README: all listed values are machine-learned estimates of what the stated method would give and should not be cited as calculations or measurements. Some random noise has been added.

The neutral complex binding energy for the product of the Al_i defect falling into a single Te vacancy in zinc-blende CdTe, according to ML-predicted HSE06, is about 1.6 eV.
For the Na-on-Si substitution with substitutional S on the N site as its nearest neighbour in β-Si3N4, the neutral-state binding energy at the ML-predicted HSE06 level of theory is 6.40 eV.
Property: binding energy (energy released when two neutral defects form a neutral pair); system: C (Fd-3m) with a single Pd interstitial sitting right next to interstitial O; ML-predicted HSE06 value: 3.1 eV.
The ML-predicted HSE06 association energy (energy released on pairing, with all species neutral) for In at a site normally held by Si immediately neighbouring Br on the O sublattice in zircon, ZrSiO4 is 6.3 eV.
For GaP containing an interstitial Ta atom and H on the P sublattice as nearest neighbours, the binding energy (energy released when two neutral defects form a neutral pair) expected from ML-predicted HSE06 is 3.09 eV.
ML-predicted HSE06 puts the binding energy (drop in energy from two distant neutral defects to one neutral pair) for the Ca_Zr substitutional defect in the first coordination shell of one Al atom in place of a host Zr atom in monoclinic ZrO2 at 0.3 eV.
